Estimates, from a fitted model

Each compound, then its ML-estimated atomic volume [Å³]
NaP₃H₃C₃ClO₃ 14.68
Bi₉Li₂Sc₅ (#129) 25.5
BF₄H₃Se 12.71
Cu₀.₉₂Co₀.₀₈F₂ 11.65
Al₂HoPd 18.49
CeGe₂S₇Tl₂ 25.9
N2Ta 9.78
La₂CoIr₀.₂Ti₀.₈O₆ 12.25
SmRh2B1.88Si0.12 14.04
B₃H₃Na 10.23
Br₃C₈N₆Na 18.37
MnH6P2NO8 9.75
Ni3Cu0.6Ge0.4N0.86 10.54
Ag₂Mn₃O₁₄V₄ (#2) 12.65
F₆Hg₃S₂Zr 17.65
Ag₂₀K₃Te₁₃ (#202) 25.9